Within ML-r2SCAN+rVV10, tetragonal K12Rb4Br6O5 in I-4 is found to have a hole mass of 9 m_e.

NaHgInBr6 in P312 was studied in ML-r2SCAN+U+rVV10, where its electron effective mass equals 0.4 electron masses.

monoclinic Ta2CrSb2PtC5 in C2/m was studied in ML-r²SCAN, where its phonon-limited resistivity at 300 K equals 38 μΩ cm.

amorphous Er0.6Sn0.4O1.7 on Si was studied in ML-r2SCAN with hybrid band edges (remark: a learned potential made the glass; this method failed a lab check; 4f levels left out), where its electron barrier equals 0.2 eV.

Within ML-r²SCAN, monoclinic Na2BaThF8 in C2 is found to have a formation energy of -3.9 eV per atom.

the In0.6875Al0.3125As/GaP interface grown on AlAs0.6875Sb0.3125(001) was studied in ML-HSE06 with spin–orbit coupling (remark: this method failed a lab check), where its electron barrier from the first layer into the second equals 0.1 eV.

Within ML-r²SCAN, orthorhombic gadolinium aluminate in Pnma is found to have an electronic permittivity by r2SCAN of 4.1.

Within ML-r2SCAN with HSE06's shift, glassy B0.53Ti0.47O1.735 (remark: a learned potential made the glass; this method failed a lab check) is found to have a predicted Tauc gap of 4.3 eV.

Na3Li3Be2Cl5F5 in P-43m was studied in ML-r²SCAN, where its predicted band gap equals 6.6 eV.

orthorhombic LaZn4 in Cmcm was studied in ML-r²SCAN, where its phonon-limited resistivity at 300 K equals 45 μΩ cm.

Within ML-r²SCAN, cubic gallium fluoride(100) surface in Pm-3m (from the bulk band edges) is found to have an ionization energy of 11.5 eV.

Within ML-r2SCAN with hybrid band edges, a-Ho0.6Si0.4O1.24N0.31 in contact with 4H-SiC (remark: a learned potential made the glass; this method failed a lab check; 4f levels left out) is found to have an electron barrier of 1.1 eV.

Within ML-r2SCAN+U, trigonal SrBa2F6 in P-31m (absolute temperature 300 K) is found to have an isotopically pure lattice thermal conductivity of 2.5 W/(m K).

triclinic K3LaPa3Ag3As8(01-2) surface in P1 was studied in ML-r²SCAN, where its ionization energy equals 3.8 eV.

Within ML-DD-RSH-CAM, nitrogen incorporated on the oxygen sublattice in hexagonal BaHfSi3O9 in P-6c2 (remark: further charges may be stable) is found to have a transition level above valence band (0/-1) of 4.3 eV.

Within ML-r2SCAN with HSE06 band edges, the Nb3Au/GaN (0001) interface (remark: this method failed a lab check) is found to have an electron barrier of 0.5 eV.